Predictions of a model fitted to DFT for real and hypothetical materials

## LiVPO$_{4}$ in Pnma, orthorhombic
ML-r2SCAN+U results
magnetic energy difference ΔE = E$_{other}$ − E$_{FM}$ (lowest-energy other order): -39 meV per magnetic atom

## ErMnRu2Si4 in P-6m2
ML-DFT (r2SCAN) results
remark: 4f moments left out
magnetic energy difference ΔE = E$_{other}$ − E$_{FM}$ (lowest-energy other order): -19 meV per magnetic atom